Output of a DFT surrogate (not simulated directly)

Calculations on ScHf4C4N [I4/mmm] with ML-r²SCAN yield a shear modulus of 194 GPa.

With ML-r²SCAN, we obtain for orthorhombic Al₁₁Ba₃Ni₃Pd₄Zn₂ [Cmcm, No. 63] a shear modulus of 42.3 GPa.